ML-r²SCAN+U+rVV10 shifted to the HSE06 gap gives K4FeI6F in F-43m a refractive index at 589 nm of 2.08. ML-r²SCAN shifted to the HSE06 gap gives Er6MgSi2S14 in #216 a refractive index at 589 nm of 2.58. ML-r²SCAN+U shifted to the HSE06 gap predicts that Ca2FeOsO6 in #11 has a refractive index at 589 nm of 2.77. ML-r²SCAN shifted to the HSE06 gap gives RaU2O7 in I41/amd a refractive index at 589 nm of 2.08. ML-r²SCAN+rVV10 shifted to the HSE06 gap gives TlGdTe2 in R-3m a refractive index at 589 nm of 3.56. ML-r²SCAN+rVV10 shifted to the HSE06 gap predicts that Ga2OSe2 in #109 has a refractive index at 589 nm of 2.34. ML-r²SCAN shifted to the HSE06 gap+SOC predicts that Cs2BaCdPb3S6 in #1 has a refractive index at 589 nm of 2.83. ML-r²SCAN+rVV10 shifted to the HSE06 gap predicts that C4H2O3Cl2 in #2 has a refractive index at 589 nm of 1.76. ML-r²SCAN+U shifted to the HSE06 gap gives Ba3CdW2O9 in C2 a refractive index at 589 nm of 2.26. ML-r²SCAN shifted to the HSE06 gap predicts that CuCdO3 in #146 has a refractive index at 589 nm of 4.03. ML-r²SCAN+rVV10 shifted to the HSE06 gap predicts that Bi2WTe6O18 in P3c1 has a refractive index at 589 nm of 2.32. ML-r²SCAN shifted to the HSE06 gap predicts that NiPdF5 in #15 has a refractive index at 589 nm of 2.27.